Approximate values from a learned model (not calculations):

compound  symmetry  case  method  ionization energy [eV]
(001) triclinic Bi6TeO12 surface  P-1  from the bulk band edges  ML-HSE06  6.24